At the ML-r²SCAN level, stillwellite-type LaSiBO₅ [P3₁] shows an electronic permittivity by r2SCAN of 3.29.